Estimates for ideal, clean interfaces

crystal; functional; remark; result
orthorhombic Pd7Se4(010) grown on cubic Ir(111); ML-predicted r2SCAN+rVV10; -; ideal work of separation (W_sep) 2.8 J m-2
tetragonal NbP(001) grown on hexagonal NbB2(10-11); ML-predicted r2SCAN+rVV10; -; ideal work of separation (W_sep) 3.8 J m-2
Ni(111) on BeAl2O4(100) (olivine structure); ML-predicted r2SCAN+rVV10; this method failed a lab check: a work of adhesion's change between two substrates; separation work 1.8 J m-2
γ-Ni(110) grown on cubic SrF2(111); ML-predicted r2SCAN+rVV10; this method failed a lab check: work of separation; ideal work of separation (W_sep) 0.9 J m-2
P63/mmc Ti2GaN(0001) on P21/c Ca3WO6(010); ML-predicted r2SCAN+rVV10; this method failed a lab check: work of separation; ideal work of separation (W_sep) 2.8 J m-2
TiN(001) on a Ta2O5(110) substrate; ML-predicted r2SCAN+rVV10; this method failed a lab check: a work of adhesion's change between two substrates; separation work 1.6 J m-2
La(111) on a BaO-ended BaSnO3(001) substrate; ML-predicted r2SCAN+rVV10; this method failed a lab check: a work of adhesion's change between two substrates; separation work 1.2 J m-2
hexagonal Tc(0001) grown on cubic CaO(100); ML-predicted r2SCAN+rVV10; this method failed a lab check: work of separation; ideal work of separation (W_sep) 1.2 J m-2
cubic CoSi(100) grown on tetragonal KAlF4(001); ML-predicted r2SCAN+rVV10; this method failed a lab check: work of separation; ideal work of separation (W_sep) 0.2 J m-2
fcc Cu(110) grown on orthorhombic YGe(010); ML-predicted r2SCAN+rVV10; -; ideal work of separation (W_sep) 2.5 J m-2
cubic CoO(100) grown on cubic AlAs(100); ML-predicted r2SCAN+rVV10; -; ideal work of separation (W_sep) 1.4 J m-2
rhombohedral Ba3As2O8(01-12) grown on cubic MnSe(100); ML-predicted r2SCAN+rVV10; -; ideal work of separation (W_sep) 0.8 J m-2
orthorhombic perovskite NdScO3(100) grown on tetragonal SnO(001); ML-predicted r2SCAN+rVV10; -; ideal work of separation (W_sep) 0.5 J m-2
Pnma FeB(001) on C2/c Ta6S(10-1); ML-predicted r2SCAN+rVV10; -; ideal work of separation (W_sep) 3.5 J m-2
hexagonal Ru7B3(0001) grown on β-DyH2(111); ML-predicted r2SCAN+rVV10; -; ideal work of separation (W_sep) 3.5 J m-2
Fm-3m ThSe(100) on P63/mmc GaS(0001); ML-predicted r2SCAN+rVV10; this method failed a lab check: work of separation; ideal work of separation (W_sep) 0.6 J m-2